These calculated values have been blurred a little, so none is exact.

Density functional theory with approximate r²SCAN puts the transition level above valence band (+1/0) for the S-N pair (S_N–N_i) in gallium nitride at about 0.6 eV.
Checked the approximate HSE06 transition level below conduction band (-3/-4) for the C-vacancy pair (C_Si–V_Si) in quartz (silica) (P3221) (remark: C_Si–v_Si(-3) may not be converged; C_Si–v_Si(-4) may not be converged; C_Si–v_Si can rearrange into a lower defect) and got about 2.7 eV.
Applied to Co alloyed with P (T = 400 K), approximate r²SCAN gives the free energy of segregation to grain boundaries as about -1.2 eV.
Modelling triclinic HfZrO4(001) [baddeleyite (001)] on top of monoclinic La2Si2O7(011) with approximate r2SCAN+rVV10 with HSE06 band edges, one finds that the conduction offset (film less substrate) is about -2.50 eV.
Entry for hexagonal NaO(10-10) on top of cubic LiI(100): approximate r2SCAN+rVV10 with HSE06 band edges conduction offset (film less substrate) = -0.72 eV.
